Surrogate-model predictions

The complex formed by lanthanum incorporated on the zinc sublattice and a missing zinc atom (La_Zn–v_Zn) in InGaZnO₄ [P2/m] (an ordered alloy) was studied in estimated HSE06, where its binding energy E_b (positive means attraction) for E_F at the VBM equals -0.57 eV.
Within ML-estimated HSE06, interstitial Co next to interstitial Na in wurtzite AlN [P63mc] (remark: shallow levels aren't counted) is found to have an acceptor level (0/−) above E_v of 5.52 eV.
The complex formed by nitrogen incorporated on the oxygen sublattice and rhenium incorporated on the aluminum sublattice (N_O–Re_Al) in α-Al₂O₃ [R3̄c] was studied in surrogate HSE06 (remark: shallow levels aren't counted), where its double acceptor level (−/2−) above E_v equals 7.26 eV.
Migration of the gold interstitial in WSe₂ [P6₃/mmc] (bulk 2H, +1 charge state) was studied in ML-estimated r2SCAN, where its migration barrier equals 0.88 eV.
Zr on Sn's site next to interstitial H in alpha-SnO [P4/nmm] was studied in estimated HSE06, where its binding energy E_b (positive means attraction) for E_F at the CBM equals 0.14 eV.
Within ML-HSE06, Ga on Ge's site next to W on Si's site in zinc-blende SiGe [F-43m] (an ordered alloy) (remark: shallow levels aren't counted) is found to have an acceptor level (0/−) above E_v of 1.02 eV.
The complex formed by scandium incorporated on the yttrium sublattice and silicon incorporated on the yttrium sublattice (Sc_Y–Si_Y) in bixbyite Y₂O₃ was studied in ML-predicted HSE06, where its binding energy E_b (positive means attraction) for (Sc_Y-Si_Y) (q = +1) from Sc_Y (q = 0) + Si_Y (q = +1) equals 0.33 eV.
Within ML-predicted r2SCAN, Fe migration by the interstitial mechanism in ZnO [P63mc] (wurtzite, charge +1) is found to have a migration barrier of 0.49 eV.
Within ML-HSE06, the complex formed by antimony incorporated on the gallium sublattice and tin incorporated on the gallium sublattice (Sb_Ga–Sn_Ga) in GaAs is found to have a binding energy E_b (positive means attraction) for E_F at midgap of -0.59 eV.
Within estimated HSE06, the complex formed by zinc incorporated on the copper sublattice and carbon at an interstitial site (Zn_Cu–Cᵢ) in Cu₂O [Pn3̄m] is found to have a binding energy E_b (positive means attraction) for (Zn_Cu-Cᵢ) (q = +1) from Zn_Cu (q = +1) + Cᵢ (q = 0) of 0.62 eV.
Within ML-predicted HSE06, Mn on Hf's site next to P on Hf's site in HfZrO4 [Pc] (an ordered alloy) is found to have a binding energy E_b (positive means attraction) for (Mn_Hf-P_Hf) (q = +4) from Mn_Hf (q = +3) + P_Hf (q = +1) of 0.55 eV.
Ti migration by the interstitial mechanism in HfO2 [P21/c] (monoclinic, charge 0) was studied in ML-predicted HSE06, where its migration barrier equals 2.61 eV.
Within ML-predicted HSE06, the complex formed by sulfur incorporated on the silicon sublattice and tin incorporated on the carbon sublattice (S_Si–Sn_C) in 3C-SiC is found to have a binding energy E_b (positive means attraction) for (S_Si-Sn_C) (q = +1) from S_Si (q = +1) + Sn_C (q = 0) of 1.02 eV.
The complex formed by magnesium incorporated on the silicon sublattice and strontium incorporated on the silicon sublattice (Mg_Si–Sr_Si) in α-quartz SiO₂ was studied in ML-predicted HSE06, where its binding energy E_b (positive means attraction) for (Mg_Si-Sr_Si) (q = -4) from Mg_Si (q = -2) + Sr_Si (q = -2) equals -2.19 eV.
The complex formed by a substitutional fluorine atom and a substitutional tin atom (F_C–Sn_C) in C [Fd3̄m] was studied in surrogate HSE06, where its binding energy E_b (positive means attraction) for (F_C-Sn_C) (q = +2) from F_C (q = +2) + Sn_C (q = 0) equals 3.23 eV.
Within ML-predicted HSE06, interstitial Cl next to interstitial Cr in cubic BAs [F-43m] (remark: shallow levels aren't counted) is found to have a double donor level (2+/+) above E_v of 0.16 eV.
The complex formed by arsenic incorporated on the oxygen sublattice and a missing oxygen atom (As_O–v_O) in baddeleyite (ZrO₂) was studied in ML-estimated HSE06, where its binding energy E_b (positive means attraction) for E_F at the CBM equals 0.5 eV.
Within ML-HSE06, Mn on Ca's site next to O on F's site in CaF2 [Fm-3m] (remark: shallow levels aren't counted) is found to have a triple donor level (3+/2+) above E_v of 0.92 eV.
Within ML-estimated HSE06, the complex formed by iron incorporated on the zinc sublattice and nitrogen at an interstitial site (Fe_Zn–Nᵢ) in ZnSe is found to have a binding energy E_b (positive means attraction) for (Fe_Zn-Nᵢ) (q = 0) from Fe_Zn (q = 0) + Nᵢ (q = 0) of 0.48 eV.
Within ML-predicted HSE06, the complex formed by aluminum incorporated on the hafnium sublattice and copper incorporated on the hafnium sublattice (Al_Hf–Cu_Hf) in zircon-type HfSiO₄ is found to have a binding energy E_b (positive means attraction) for (Al_Hf-Cu_Hf) (q = +1) from Al_Hf (q = 0) + Cu_Hf (q = +1) of 0.86 eV.
The complex formed by lanthanum incorporated on the indium sublattice and zinc incorporated on the indium sublattice (La_In–Zn_In) in InP was studied in ML-predicted HSE06, where its binding energy E_b (positive means attraction) for (La_In-Zn_In) (q = -1) from La_In (q = 0) + Zn_In (q = -1) equals 0.08 eV.
Within ML-HSE06, migration of the molybdenum interstitial in In₂O₃ [Ia3̄] (bixbyite, +6 charge state) is found to have a migration barrier of 1.68 eV.
The complex formed by cadmium incorporated on the gallium sublattice and nitrogen incorporated on the oxygen sublattice (Cd_Ga–N_O) in monoclinic Ga₂O₃ was studied in ML-estimated HSE06 (remark: shallow levels aren't counted), where its double donor level (2+/+) above E_v equals 1.4 eV.
Within estimated HSE06, the complex formed by strontium incorporated on the silicon sublattice and titanium incorporated on the silicon sublattice (Sr_Si–Ti_Si) in sinoite (Si₂N₂O) (remark: shallow levels aren't counted) is found to have a double acceptor level (−/2−) below E_c of 3.99 eV.